# Machine-learning estimates for known or invented materials

monoclinic Al2GaS3 (C2/m, No. 12) by ML-DD-r2SCANH with spin-orbit coupling => excess of the least direct gap over the band gap by DD-r2SCANH 0.238 eV
Tl3CaBr2Cl3 (C2/m) by ML-DD-r2SCANH with spin-orbit coupling => excess of the least direct gap over the band gap by DD-r2SCANH 0.122 eV
hexagonal LaO3Y (P63cm, No. 185) by ML-DD-r2SCANH => excess of the least direct gap over the band gap by DD-r2SCANH 0.037 eV
tetragonal O8TeZr3 (P4bm, No. 100) by ML-DD-r2SCANH with spin-orbit coupling => excess of the least direct gap over the band gap by DD-r2SCANH 0.107 eV